Machine-learning estimates, not calculations

estimated r2SCAN+rVV10 run on orthorhombic BiGaO3 (010) on a GaSe (0001) [P-6m2] substrate finished: separation work = 0.24 J/m²
estimated r2SCAN+rVV10 run on P63mc Ru7B3(10-10) on Cmcm CaPtO3(010) (remark: this method failed a lab check: work of separation) finished: separation work = 2.7 J/m²
estimated r2SCAN+rVV10 run on hexagonal Os (0001) on a hexagonal CdS (11-20) substrate (remark: this method failed a lab check: work of separation) finished: separation work = 1.83 J/m²
estimated r2SCAN+rVV10 run on cubic YAg (110) on an orthorhombic AlGaN2 (100) [wurtzite (11-20)] substrate (remark: this method failed a lab check: work of separation) finished: separation work = 2.06 J/m²
estimated r2SCAN+rVV10 run on cubic Na3OCl (110) on a tetragonal HgCdTe2 (001) [zincblende (100)] substrate finished: separation work = 0.56 J/m²
estimated r2SCAN+rVV10 run on cubic Ni3Si (100) on a cubic GaP (100) substrate (remark: this method failed a lab check: work of separation) finished: separation work = 3.77 J/m²
estimated r2SCAN+rVV10 run on cubic ZnS (110) on a rhombohedral BaNiF6 (10-10) substrate finished: separation work = 0.28 J/m²
estimated r2SCAN+rVV10 run on cubic TbAs (100) on an orthorhombic Ca2Si (011) substrate (remark: this method failed a lab check: work of separation) finished: separation work = 1.1 J/m²
estimated r2SCAN+rVV10 run on P-3m1 Ta2C(01-11) on P42/mnm IrO2(110) finished: separation work = 3.82 J/m²
estimated r2SCAN+rVV10 run on orthorhombic WTe2 (001) on a monoclinic Ni5Ge3 (100) substrate finished: separation work = 1.16 J/m²
estimated r2SCAN+rVV10 run on cubic ThO2 (110) on an orthorhombic SrTa2O6 (100) substrate finished: separation work = 1.47 J/m²
estimated r2SCAN+rVV10 run on cubic HgF2 (111) on a hexagonal MoTe2 (0001) substrate finished: separation work = 0.54 J/m²
estimated r2SCAN+rVV10 run on hexagonal Ti3SiC2 (0001) on an orthorhombic InGaN2 (100) [wurtzite (11-20)] substrate (remark: this method failed a lab check: work of separation) finished: separation work = 4.14 J/m²
estimated r2SCAN+rVV10 run on orthorhombic TaIrTe4 (001) on an orthorhombic Cu3AsS4 (010) substrate (remark: this method failed a lab check: work of separation) finished: separation work = 0.44 J/m²
estimated r2SCAN+rVV10 run on cubic TiRe (110) on a monoclinic Pd5B2 (201) substrate finished: separation work = 4.53 J/m²
estimated r2SCAN+rVV10 run on tetragonal Nb3Si2 (100) on a cubic TmIn3 (110) substrate finished: separation work = 2.81 J/m²